Estimates for ideal, clean interfaces

| Formula | Functional | Remark | Ideal work of separation [J m-2] |
|---|---|---|---|
| Pd(111) on TiAl-ended Ti3AlC(111) (antiperovskite structure) | estimated r²SCAN+rVV10 | this method has passed no lab check, and failed one on pairs that react | 5.3 |
| I4/mcm TiSb2(110) on I41/amd YPO4(110) | estimated r²SCAN+rVV10 | this method failed a lab check: work of separation | 1.2 |
| orthorhombic PdF4(010) on top of rhombohedral RhF3(01-12) | estimated r²SCAN+rVV10 | - | 1.5 |
| cubic TiN(100) on top of monoclinic TaS3(10-1) | estimated r²SCAN+rVV10 | - | 0.8 |
| fcc Pt(100) on top of cubic FeRh(100) | estimated r²SCAN+rVV10 | - | 5.4 |
| C2/m Hf2Te(001) on F-43m BN(100) | estimated r²SCAN+rVV10 | this method failed a lab check: work of separation | 2.1 |
| cubic FeNi3(100) on top of orthorhombic SrHfO3(010) | estimated r²SCAN+rVV10 | this method failed a lab check: work of separation | 1.7 |
| bcc Nb(110) on top of α-MoGe2(101) | estimated r²SCAN+rVV10 | - | 4 |
| cubic BaS(100) on top of tetragonal Cu2HgSiTe4(001) | estimated r²SCAN+rVV10 | - | 0.7 |
| orthorhombic Ir2Si(100) on top of trigonal PtSe2(0001) | estimated r²SCAN+rVV10 | - | 1.7 |
| tetragonal TaO2(101) on top of trigonal SnS2(0001) | estimated r²SCAN+rVV10 | this method failed a lab check: work of separation | 1.9 |
| Pm-3m LaSn3(110) on P4/mmm PdHg(110) | estimated r²SCAN+rVV10 | - | 1.6 |
| Pm-3m VTc(100) on I4/mmm ZrAl3(001) | estimated r²SCAN+rVV10 | - | 4.8 |
| trigonal La2O3(0001) on top of trigonal Pr2O2Se(0001) | estimated r²SCAN+rVV10 | - | 2.3 |
| Pm-3m PaIr3(111) on P4/mmm TiAl(001) | estimated r²SCAN+rVV10 | - | 5 |
| rhombohedral Ni3S2(10-11) on top of tetragonal Mo2B(211) | estimated r²SCAN+rVV10 | - | 3.1 |